ML-r²SCAN predicts that TaGd2O5 (C2/m) has a bulk modulus of 148 GPa.
ML-r2SCAN+rVV10 with HSE06 band edges gives a selenium-on-mercury antisite in Zn2HgSe3 (Cc) (remark: further charges may be stable) a transition level above valence band (+1/0) of 0.36 eV.
ML-r2SCAN+rVV10 predicts that Ga0.88B0.12OxNy glass (N/(N+O) = 0.28) (remark: a learned potential made the glass) has a formation energy of -1.62 eV/atom.
ML-r²SCAN gives Cd4Zn5Mg6Li15P15 (P-1) an electronic permittivity by r2SCAN of 8.2.